Output of a DFT surrogate for known or invented materials (not first-principles results).

Calculations on Ca8Fe4HfTiTe2O24 (P-1) with ML-r2SCAN yield an optical dielectric constant calculated with r2SCAN of 4.89.

With ML-r2SCAN and HSE06, we obtain for PbSnNd7Pr7F46 (C2/m, No. 12) an optical permittivity ε_opt of 2.58.

Calculations on TiMnO3 (C2/m, No. 12) with ML-r2SCAN+U yield an optical permittivity ε_opt of 4.94.

With ML-HSE06, on the structure from r2SCAN+U, we obtain for MnPSbO6 (Pbcn, No. 60) an optical permittivity ε_opt of 3.21.

Calculations on BiSnCu3F18 (P2_1/c, No. 14) with ML-HSE06 yield an optical permittivity ε_opt of 3.42.

Calculations on Mg2Ca3P8 (C2/m, No. 12) with ML-r2SCAN and r2SCAN+rVV10 yield an optical permittivity ε_opt of 8.4.

Calculations on CaPtV2O8 (I-4m2) with ML-r2SCAN yield an optical permittivity ε_opt of 5.45.

Calculations on TePoO4 (Ima2, No. 46) with ML-r2SCAN yield an optical dielectric constant calculated with r2SCAN of 5.35.

Calculations on Fr2BaSiSeS3 (Pbca, No. 61) with ML-r2SCAN yield an optical permittivity ε_opt of 3.95.

With ML-r2SCAN+U+rVV10 and HSE06, we obtain for FeAs2F8 (P4_2mc, No. 105) an optical permittivity ε_opt of 2.33.

Calculations on IrBiSe (P2_13, No. 198) with ML-r2SCAN yield an optical permittivity ε_opt of 21.0.

With ML-HSE06, we obtain for Lu4Rb15Cs5F32 (R3, No. 146) an optical permittivity ε_opt of 1.96.

Calculations on InLa3S6 (R3, No. 146) with ML-r2SCAN yield an optical permittivity ε_opt of 6.23.

Calculations on Nb2NiGe2Pb4O14 (Pmm2, No. 25) with ML-HSE06 yield an optical permittivity ε_opt of 5.40.

Calculations on BeAl2O4 (P2/m) with ML-r2SCAN0 yield an optical permittivity ε_opt of 2.82.

Calculations on Si7Ge21Sb16 (P-1, No. 2) with ML-r2SCAN yield an optical permittivity ε_opt of 16.0.

With ML-r2SCAN+U and HSE06, we obtain for α-Ca2P2O7 an optical permittivity ε_opt of 2.58.

With ML-r2SCAN and r2SCAN+rVV10, we obtain for SnPdF6 (P-31c, No. 163) an optical permittivity ε_opt of 2.64.

With ML-r2SCAN, we obtain for LiNaRb2Se2 (Ibam, No. 72) an optical permittivity ε_opt of 3.66.

With ML-HSE06, we obtain for SnHf6Rb2SO16 (C2/c, No. 15) an optical permittivity ε_opt of 3.39.

Calculations on RbAgF5 (P2_12_12_1, No. 19) with ML-HSE06 yield an optical permittivity ε_opt of 2.89.

With ML-HSE06, we obtain for AlCuB3O7 (P2_1/c, No. 14) an optical permittivity ε_opt of 3.17.

With ML-r2SCAN, we obtain for Al2GeSe4 (C2, No. 5) an optical dielectric constant calculated with r2SCAN of 7.39.

Calculations on AuAgRaGeS4 (P-1, No. 2) with ML-r2SCAN yield an optical dielectric constant calculated with r2SCAN of 5.75.